Surrogate-model predictions

| formula | symmetry | case | method | remark | result |
|---|---|---|---|---|---|
| monoclinic HfO2 | - | substitutional La on the Hf site and the Ba_Hf substitutional defect side by side | ML-predicted HSE06 | shallow levels aren't counted | 0/-1 thermodynamic level (from VBM) 0.93 eV |
| silicon | - | nearest-neighbor pair of a N atom at an interstitial site and substitutional Pd on the Si sublattice | ML-HSE06 | shallow levels aren't counted | transition level above valence band (0/-1) 0.75 eV |
| β-Ga2O3 | C2/m | nearest-neighbor pair of interstitial Fe and Fe substituting for Ga | ML-HSE06 | shallow levels aren't counted | E(+2/+1) − E_VBM 1.91 eV |
| α-Al2O3 | - | Fe on Al's site next to interstitial O | ML-HSE06 | shallow levels aren't counted | transition level above valence band (-1/-2) 4.14 eV |
| Hf0.5Zr0.5O2 in hafnia's polar orthorhombic form, with Hf and Zr in alternate (001) planes | - | empty Zr lattice site immediately neighbouring the Zn-on-Hf substitution | ML-HSE06 | shallow levels aren't counted | -1/-2 thermodynamic level (from VBM) 1.47 eV |
| 3C-SiC | - | Li atom at an interstitial site beside O in place of one C atom | ML-estimated HSE06 | shallow levels aren't counted | ε(+3/+2) − E_V 1.05 eV |
| wurtzite AlN | - | O at a site normally held by N paired with O substituting for N at nearest-neighbour distance | estimated HSE06 | shallow levels aren't counted | energy of the +2/0 transition above the valence band top 4.26 eV |
| α-GaN | - | substitutional tin on the gallium sublattice next to a N_i interstitial | estimated HSE06 | shallow levels aren't counted | +1/0 level, VBM-referenced 1.79 eV |
| h-BN | - | Ga on N's site next to Ge on B's site | ML-estimated HSE06 | shallow levels aren't counted | ε(+2/+1) referenced to the valence band edge 0.95 eV |
| β-Si3N4 | - | C at a site normally held by N and substitutional S on the N site on neighbouring sites | ML-HSE06 | shallow levels aren't counted | +1/0 level relative to the VBM 1.36 eV |